Formula, Theory, Remark, Valence band offset Ev(first layer) − Ev(second layer) [eV]
junction between MgSe and In0.375Al0.625As0.75Sb0.25 on GaAs(001), ML-HSE06 with spin–orbit coupling, this method failed a lab check, -2.10
junction between LaAl0.25Lu0.75O3 and KTaO3 on NaTaO3(001), an ML model of a dielectric-dependent hybrid with spin–orbit coupling, this method failed a lab check, 0.76